Estimates for ideal, clean interfaces

When P-3m1 CaI2(0001) on R-3m RbSmSe2(0001) is calculated with ML-predicted r²SCAN+rVV10, the work per unit area to separate the interface into two free surfaces is 0.18 J m-2. When a hafnium nitride (100) [Fm-3m]/calcium sulfate (010) [Cmcm] stack is calculated with ML-predicted r²SCAN+rVV10 (remark: this method failed a lab check: work of separation), the work per unit area to separate the interface into two free surfaces is 1.21 J m-2. We ran ML-predicted r²SCAN+rVV10 on a sodium (111) [Im-3m]/RbDyO2 (0001) [R-3m] stack (remark: this method failed a lab check: work of separation) and found that its work per unit area to separate the interface into two free surfaces is 0.5 J m-2. When the Ta-terminated tungsten carbide-structured tantalum nitride (10−12)–calcium (001) interface is calculated with ML-predicted r²SCAN+rVV10 (remark: this method has passed no lab check, and failed one on pairs that react), the reversible work per unit area to separate the interface into two free surfaces is 2.29 J m-2. When a silver (110) [Fm-3m]/gold(I) bromide (001) [P42/ncm] stack is calculated with ML-predicted r²SCAN+rVV10 (remark: this method failed a lab check: work of separation), the work per unit area to separate the interface into two free surfaces is 0.59 J m-2. When the vanadium disilicide (0001)–cobalt (0001) interface is calculated with ML-predicted r²SCAN+rVV10 (remark: this method has passed no lab check, and failed one on pairs that react), the reversible work per unit area to separate the interface into two free surfaces is 4.43 J m-2. We ran ML-predicted r²SCAN+rVV10 on a scandium trialuminide (110) [Pm-3m]/cobalt (10-11) [P63/mmc] stack and found that its work per unit area to separate the interface into two free surfaces is 3.53 J m-2. When Pm-3n Nb3Au(100) on P-3m1 Hf2N2S(01-11) is calculated with ML-predicted r²SCAN+rVV10 (remark: this method failed a lab check: work of separation), the work per unit area to separate the interface into two free surfaces is 2.05 J m-2.